ML-r2SCAN gives Pt9SbTi2 [P4/mmm] an unscreened plasma frequency of 2.28 eV.
ML-r2SCAN predicts that HfSi3 on amorphous HfO2 (remark: a learned potential made the glass; this method failed a lab check) has an effective work function of 3.85 eV.